These calculated values have been blurred a little, so none is exact.

In approximate hybrid DFT (HSE06), the complex binding energy for neutral pair from neutral constituents (positive if bound) associated with In on Zn's site next to interstitial H in zinc-blende ZnSe (F-43m) is about 2.00 eV.
The entry for a substitutional Y impurity at the Ti site complexed with a substitutional Al impurity at the Ti site in anatase (TiO2) records the approximate hybrid DFT (HSE06) metastable charge-state transition level (0/−) under the CBM as about 2.56 eV.
Applied to interfacial Be occupying Al or Ga lattice sites in the AlAs/GaAs(001) heterostructure (1.56×10¹⁴ cm⁻²), approximate hybrid DFT (HSE06) gives the interfacial segregation energy relative to bulk AlAs as -0.34 eV.
In approximate hybrid DFT (HSE06), the complex binding energy for EF at the CBM (positive if bound) associated with F in an interstitial position complexed with a substitutional F impurity at the O site in bixbyite In2O3 (Ia-3) (remark: F_i can rearrange into a lower defect) is 0.64 eV.
Here the metastable charge-state transition level (0/−) referenced to the VBM for a substitutional O impurity at the P site complexed with a substitutional Cd impurity at the Ga site in zinc-blende GaP is given by approximate hybrid DFT (HSE06) as 1.60 eV.
The value we adopt for the approximate HSE06 with spin–orbit coupling band offset VBM(AlAs0.125Sb0.875) − VBM(In0.625Ga0.375As0.625Sb0.375) of the AlAsSb (87.5% Sb)/In0.625Ga0.375As0.625Sb0.375 heterojunction on a (110) InAs substrate is about -0.51 eV.
Next is N migration by the interstitial mechanism in ZrO2 (P21/c, monoclinic, charge -3) (remark: The r2SCAN search in 96 sites also met a path whose top is at only about 1.2 eV), where approximate DFT (r2SCAN) puts the barrier to migration along the (1 0 0) plane at about 2.49 eV.
With exchange and correlation described by approximate DFT (r2SCAN), the upper bound for the barrier height of long-range 3-D migration for diffusion of Ta-site vanadium via Ta vacancies in WC-type TaN is about 3.93 eV.
Next is a substitutional N impurity at the O site complexed with a substitutional N impurity at the O site in monoclinic Ga2O3, where approximate DFT (r2SCAN) puts the charge-state transition level (2+/0) referenced to the VBM at 0.95 eV.
Entry for a film of hexagonal La (0001) on trigonal Ge2Sb2Te5 (0001) (remark: this method failed a lab check: work of separation): approximate r2SCAN+rVV10 work per unit area to separate the interface into two free surfaces = 2.10 J m⁻².
Using approximate HSE06 with spin–orbit coupling, we find that the band offset VBM(In0.625Ga0.375Sb) − VBM(InSb) for the InGaSb (62.5% In)/InSb heterojunction on a (001) InSb substrate (remark: a layer has next to no gap) is 0.0 eV.
Checked the approximate HSE06 with spin–orbit coupling band offset CBM(Hg0.4375Zn0.5625S0.125Se0.875) − CBM(Hg0.375Cd0.625S) for Hg0.375Cd0.625S/Hg0.4375Zn0.5625S0.125Se0.875 on InP(001) and got 0.27 eV.
The short answer is that the approximate r2SCAN+rVV10 rigid work of separation for single-layer MoTe2/Ti (10-10) (remark: the sheet didn't stay whole) is about 2.24 J m⁻².
Here the highest TS energy among impurity hops for Ti migration by the vacancy mechanism in MgO (Fm-3m, rock-salt, on Mg's site, paired with a vacancy of Mg, charge 0) is given by approximate DFT (r2SCAN) as about 3.55 eV.
The charge-state transition level (2+/+) under the CBM that approximate hybrid DFT (HSE06) assigns to a missing Zn atom complexed with a substitutional N impurity at the Te site in zinc-blende ZnTe (remark: N_Te–v_Zn(+2) can rearrange into a lower defect; the host may rearrange around N_Te–v_Zn(+2); N_Te–v_Zn(+1) can rearrange into a lower defect; the host may rearrange around N_Te–v_Zn(+1); N_Te–v_Zn can rearrange into a lower defect) is about 2.11 eV.
Modelling cubic Tm2O3 (110) deposited on cubic ZrO2 (110) (remark: 4f levels left out) with approximate r2SCAN+rVV10 with HSE06 band edges, one finds that the band offset CBM(Tm2O3) − CBM(ZrO2) is 0.13 eV.
Within the approximate hybrid DFT (HSE06) approximation, the interstitial site energy in the bulk-like region of GaAs, referenced to the main interfacial site for the hydrogen interstitial at the interface between AlAs and the GaAs(001) substrate (1.56×10¹⁴ cm⁻²) (remark: a nearly equal site gives another shift) takes the value 0.1 eV.
